Rough figures, taken from calculations and perturbed at random

Compound; Space group; System; Functional; Remark; Result
bulk 2H-WS2; -; Ta substituting for W beside N in place of one S atom; approximate HSE06; -; transition level below conduction band (-1/-2) 0.83 eV
rock-salt MgO; -; B on Mg's site next to Ti on Mg's site; approximate HSE06; "B_Mg–Ti_Mg(-2) has rearranged away from the named sites; the host may rearrange around B_Mg–Ti_Mg(-2); some electrons of B_Mg–Ti_Mg(-2) may be the host's own; B_Mg–Ti_Mg can rearrange into a lower defect"; transition level below conduction band (-1/-2) 0.75 eV
polar orthorhombic HfO2; -; nearest-neighbor pair of interstitial H and Ti in place of one Hf atom; approximate HSE06; -; depth of the +1/0 level below the CBM 2.47 eV
alpha-Al2O3; R-3c; La on Al's site next to Mg on Al's site; approximate HSE06; the host may rearrange around La_Al–Mg_Al(+1); charge transition level (+1/0) below the conduction band minimum 7.37 eV